Yes — the room-temperature ML-estimated Poisson ratio of LuGa2B is 0.21.